According to ML-r²SCAN, the neutral point defect V_Ge in trigonal SrGeWO6 [P312] (in the germanium-rich limit) has an E_f of 9.44 eV. According to ML-r²SCAN, the neutral point defect V_Rh in monoclinic RhIrP6 [C2/m] (in the rhodium-rich limit) has an E_f of 4.65 eV. At the ML-r²SCAN level, the neutral point defect V_B in monoclinic ReFe3B4 [Pm] (in the boron-rich limit) shows an E_f of 0.36 eV. According to ML-r²SCAN, the neutral point defect V_Pd in tetragonal La2Pd5Zn2 [P4/mmm] (in the palladium-rich limit) has an E_f of 1.26 eV. At the ML-r²SCAN level, the neutral point defect V_Ru in orthorhombic MgRuSe4 [Pna2_1] (in the ruthenium-rich limit) shows an E_f of 2.11 eV. At the ML-r²SCAN level, a neutral V vacancy in Zr4V2Ge3C3 [P63/mmc] (V-rich) shows an E_f of 3.26 eV. According to ML-r²SCAN, the neutral point defect V_Br in orthorhombic Li2Br [Cmcm] (in the bromine-rich limit) has an E_f of 3.99 eV. At the ML-r2SCAN+rVV10 level, the neutral point defect V_O in rhombohedral La2Mn3Te3O18 [R32] (in the oxygen-rich limit) shows an E_f of 2.71 eV.